compound	space group	system	theory	remark	result
Si0.53125Ge0.46875/Ge heterostructure (substrate: InP(001))	-	-	ML-HSE06 with spin–orbit coupling	this method failed a lab check	hole barrier from the first layer into the second -0.28 eV
Sn2Te3As6Se8	P21	-	ML-hybrid DFT (HSE06)	-	estimated band gap 1.23 eV
AuScHf2N2	P63/mmc	-	ML-DFT (PBEsol)	-	estimated band gap 0.00 eV
VSi6Mo2	I41/amd	-	ML-r2SCAN, quasi-harmonic to first order	-	mean linear thermal expansion at 300 K by r2SCAN 7.5 10⁻⁶/K
amorphous Zn-In-Si-O (cation ratio Zn:In:Si = 80:12:8)	-	-	ML-r2SCAN+rVV10	a learned potential made the glass	formation energy -1.73 eV/atom
amorphous SiAlCaON (32.8 at.% Si, 6.2 at.% Al, 2.5 at.% Ca, 20.5 at.% O and 38 at.% N)	-	-	ML-r2SCAN+rVV10	a learned potential made the glass	formation energy -1.74 eV/atom
S4 Sc2 Sn1(100) surface	C2/m	-	ML-RPBE	-	adsorption energy of O by RPBE 1.44 eV
Hf2 N4 Zr1	Pnma	neutral N-site vacancy (V_N), N-rich chemical potentials	ML-DFT (r2SCAN)	-	formation energy 2.39 eV
Hf3Zr3MnIn2	P-62m	-	ML-DFT (r2SCAN)	-	formation energy -0.21 eV per atom
Ba2 Ge1	Pnma	Al-on-Ge substitution (Al_Ge), growth conditions giving the lowest defect formation energy	ML-r2SCAN with HSE06 band edges	further charges may be stable	formation energy with Fermi level in mid gap 0.48 eV
amorphous Se-In-Te-Si (24 at.% In, 20 at.% Te and 4 at.% Si, balance Se)	-	-	ML-r2SCAN+rVV10	a learned potential made the glass	density 5.22 g/cm³
Ce4 N2 S3(31-1) surface	C2/m	-	ML-DFT (r2SCAN)	-	surface energy 0.63 J/m²
Ba1 Ca1 O2	Pm	-	ML-DFT (r2SCAN)	without LO-TO splitting	highest zone-center phonon 440 cm⁻¹
amorphous Fe83Ni6P11	-	-	ML-DFT (r2SCAN)	a learned potential made the glass	formation energy -0.02 eV/atom
β-Al0.5In0.5GaO3/β-AlIn0.5Ga0.5O3 on β-Al0.75Ga1.25O3(010)	-	-	an ML model of a dielectric-dependent hybrid with spin–orbit coupling	this method failed a lab check	hole barrier from the first layer into the second 0.26 eV
Im-3m Li(100) grown on Cmcm TiSi2(021), coincidence cell 4	-	-	ML-r2SCAN+rVV10	this method failed a lab check	work of separation 2.04 J/m²
solid solution of tin in copper at a temperature of 400 K	-	-	ML-DFT (r2SCAN)	-	free energy of segregation to grain boundaries -0.63 eV
amorphous Zn75Si20Al5 oxide	-	-	ML-r2SCAN+rVV10	a learned potential made the glass	density 4.62 g/cm³
Ba1 O7 Pr2 Sc2	P4_2/mnm	Pr-on-Ba antisite (Pr_Ba), growth conditions giving the lowest defect formation energy	ML-r2SCAN with HSE06 band edges	further charges may be stable	formation energy with Fermi level in mid gap -1.17 eV
As4 Ca3 Ga2(110) surface	C2/c	-	ML-DFT (r2SCAN)	-	surface energy 0.67 J/m²
TlBi4In6GaO18	Pm	-	ML-HSE06+D3	-	estimated band gap 3.15 eV
monolayer BiOCl on TaS2	-	-	ML-r2SCAN+rVV10	-	unrelaxed work of separation 0.23 J/m²
Pb2 Ru1 S6	P4_2/mnm	-	ML-DFT (r2SCAN)	-	estimated band gap 0.00 eV
P-3m1 CaMg2Bi2(0001)/Fd-3m Si(100) stack, coincidence cell 4	-	-	ML-r2SCAN+rVV10 with HSE06 band edges	-	valence offset (film less substrate) 0.61 eV